Estimated by a model fitted to DFT

Task: estimate the ML-predicted r2SCAN+rVV10 result for a K$_{3}$As(10-10) [P6$_{3}$/mmc]/WSe$_{2}$(0001) [P6$_{3}$/mmc] junction.
Answer: work of separation 0.3 J/m²